Task: estimate the ML-hybrid DFT (HSE06) result for a neutral oxygen monovacancy in LaScO3 [P42mc] (under oxygen-rich conditions).
Answer: formation energy E_f 6.7 eV

Task: estimate the ML-DFT (r2SCAN) result for a neutral tellurium monovacancy in PbTe3 [P4/nmm] (under tellurium-rich conditions).
Answer: formation energy E_f 0.3 eV

Q: What does ML-DFT (r2SCAN) give for a neutral indium monovacancy in Hf10Ni4Pt6In6Sb3Te [P1] (under indium-rich conditions)?
A: The formation energy E_f is 3.2 eV.

Q: What does ML-DFT (r2SCAN) give for a neutral vanadium monovacancy in Bi4V2O11 [P21] (under vanadium-rich conditions)?
A: The formation energy E_f is 11.0 eV.

Q: What does ML-DFT (r2SCAN) give for a neutral indium monovacancy in MgInAlO4 [Cmcm] (under indium-rich conditions)?
A: The formation energy E_f is 8.9 eV.

Q: What does ML-DFT (r2SCAN) give for a neutral platinum monovacancy in Ti11Ni9Pt4 [C2/c] (under platinum-rich conditions)?
A: The formation energy E_f is 3.1 eV.

Q: What does ML-DFT (r2SCAN) give for a neutral nitrogen monovacancy in Ta2CdN [P63/mmc] (under nitrogen-rich conditions)?
A: The formation energy E_f is 3.2 eV.

Q: What does ML-DFT (r2SCAN) give for a neutral silver monovacancy in TiAg2 [Cmcm] (under silver-rich conditions)?
A: The formation energy E_f is 1.2 eV.

Q: What does ML-DFT (r2SCAN) give for a neutral scandium monovacancy in Sc4RhO6 [R-3c] (under scandium-rich conditions)?
A: The formation energy E_f is 3.5 eV.

Task: estimate the ML-DFT (r2SCAN) result for a neutral oxygen monovacancy in CdLaBiO4 [Pnma] (under oxygen-rich conditions).
Answer: formation energy E_f 3.6 eV

Task: estimate the ML-DFT (r2SCAN) result for a neutral titanium monovacancy in Ti5CuSb3 [P63/mcm] (under titanium-rich conditions).
Answer: formation energy E_f 1.3 eV

Task: estimate the ML-DFT (r2SCAN) result for a neutral Ge vacancy in Ga2Ge7 [P-6m2] (Ge-rich).
Answer: formation energy E_f 1.9 eV